Surrogate-model predictions for materials that may not exist (not first-principles results)

formula & symmetry & functional & valence spin splitting [meV] \\
\hline
S18H9N5 & P-1 & ML-r2SCAN + SOC & 0.0 \\
RbSbO3 & Pnma & ML-r2SCAN + SOC & 0.0 \\
TlHIF7 & P-1 & ML-r2SCAN + SOC & 0.0 \\
Ba2Zr6AcBr17 & I4/m & ML-r2SCAN + SOC & 0.0 \\
In11Sb3O24 & P21 & ML-r2SCAN + SOC & 0.1 \\
AlPBr8 & Cmcm & ML-r2SCAN + SOC & 0.0 \\
Ba5Zn2Sn3B12O31 & P-1 & ML-r2SCAN + SOC & 0.0 \\
C15H19ClO4Se & P21 & ML-r2SCAN + SOC & 0.1 \\
Na2BO2(OH) & Pnma & ML-r2SCAN + SOC & 0.0 \\
CaNaYF6 & P42nm & ML-r2SCAN + SOC & 0.2 \\
Ba6Cu7F26 & Immm & ML-r2SCAN + SOC & 0.0 \\
Ac4VSb3Se4S12 & Pm & ML-r2SCAN + SOC & 0.1 \\